{"compound": "BiO2(111)/Bi4Ge3O12(100) stack", "method": "ML-r²SCAN+rVV10 with HSE06 band edges", "valence band offset Ev(BiO2) − Ev(Bi4Ge3O12) [eV]": -0.3}
{"compound": "ordered Mg0.75Zn0.25S", "space_group": "P-43m, cubic", "method": "ML-r²SCAN+rVV10", "low-frequency dielectric constant": 7}
{"compound": "amorphous Sn0.9Al0.1O1.95 on 4H-SiC", "method": "ML-r²SCAN with hybrid band edges", "remark": "a learned potential made the glass; this method failed a lab check", "conduction-edge offset (barrier for electrons) [eV]": -1.8}
{"compound": "Au(111)–1L-WSi2N4 interface", "method": "ML-r²SCAN+rVV10 with HSE06 band edges", "remark": "this method failed a lab check", "electron injection barrier [eV]": 1.6}
{"compound": "In0.0625Ga0.9375P0.1875Sb0.8125/CdSe on InP(001)", "method": "ML-HSE06+SOC", "remark": "this method failed a lab check", "valence band offset Ev(In0.0625Ga0.9375P0.1875Sb0.8125) − Ev(CdSe) [eV]": 1.4}
{"compound": "Si3 Zr5(112)", "space_group": "I4/mcm, tetragonal", "method": "ML-DFT-PBEsol", "WF [eV]": 3.5}
{"compound": "Mo(110)/OsB2(110) (ruthenium diboride structure) interface", "method": "ML-r²SCAN+rVV10", "remark": "this method failed a lab check", "work of separation [J/m^2]": 5.0}
{"compound": "Au3 Ni1 Y4(001)", "space_group": "Pmm2, orthorhombic", "method": "ML-DFT-r2SCAN", "WF [eV]": 3.0}
{"compound": "Au1 Co1 N1 Ni2", "space_group": "P4/mmm, tetragonal", "method": "ML-DFT-r2SCAN", "shear modulus G [GPa]": 79}
{"compound": "YB2(11-20) on top of SnO2(101)", "method": "ML-r²SCAN+rVV10 with HSE06 band edges", "remark": "this method failed a lab check", "electron injection barrier [eV]": -0.4}
{"compound": "interface between Nb6C5 and ZnS(001)", "method": "ML-DFT-r2SCAN", "interfacial energy σ [J/m^2]": 0.7}
{"compound": "Ti2AlN(0001) on top of InSb(110)", "method": "ML-r²SCAN+rVV10 with HSE06 band edges", "remark": "this method failed a lab check", "electron injection barrier [eV]": -0.3}
{"compound": "As2O5(100)/hexagonal GaN(11-20), coincidence cell 3", "method": "ML-r²SCAN+rVV10", "remark": "this method failed a lab check", "work of separation [J/m^2]": 1.5}
{"compound": "amorphous titanium strontium oxide (Ti0.72Sr0.28O1.72)", "method": "ML-r²SCAN+rVV10", "remark": "a learned potential made the glass", "tensile modulus [GPa]": 92}
{"compound": "N2 Sn1 Sr1", "space_group": "R-3m, rhombohedral", "method": "ML-DFT-r2SCAN", "bulk modulus K [GPa]": 144}
{"compound": "Ba1 Hf2 Ir12 Mg3 Ta6", "space_group": "P31m, trigonal", "method": "ML-DFT-r2SCAN", "plasma energy ħω_p (r2SCAN) [eV]": 3.1}
{"compound": "B12 Cs1 Na1 O24 Pb7 Te1", "space_group": "R3m, rhombohedral", "method": "ML-DD-r²SCANH with spin-orbit coupling", "estimated bandgap energy [eV]": 3.9}
{"compound": "amorphous hafnium aluminum zirconium silicon oxide (Hf0.43Al0.38Zr0.13Si0.06O1.81)", "method": "ML-r²SCAN+rVV10", "remark": "a learned potential made the glass", "formation energy relative to the pure elements [eV per atom]": -3.5}
{"compound": "Ag2GaTlO4", "space_group": "P-3m1", "system": "(10-12) surface, from the bulk band edges", "method": "ML-DFT-r2SCAN", "valence band maximum below the vacuum level [eV]": 5.5}
{"compound": "Zr3In electrode on a-HfO2", "method": "ML-DFT-r2SCAN", "remark": "a learned potential made the glass", "work per unit area to separate the interface without relaxation [J/m^2]": 2.8}
{"compound": "Au1 Ba1 N1 Sr1", "space_group": "R3m, rhombohedral", "system": "Ba vacancy migration, ion charge: 3, path: the easiest", "method": "ML-HSE06 on a learned potential's paths", "activation barrier for hopping [eV]": 0.9}
{"compound": "Cu2 Sn1 Zn1(20-1)", "space_group": "C2/m, monoclinic", "method": "ML-r²SCAN+rVV10", "specific surface energy [J/m^2]": 1.0}
{"compound": "Fe4 Mg1 W1(100)", "space_group": "Fmmm, orthorhombic", "method": "ML-DFT-r2SCAN", "specific surface energy [J/m^2]": 2.1}
{"compound": "Ti3Ga on Ge(111)", "method": "ML-r²SCAN with HSE06 band edges", "remark": "this method failed a lab check", "electron injection barrier [eV]": 0.5}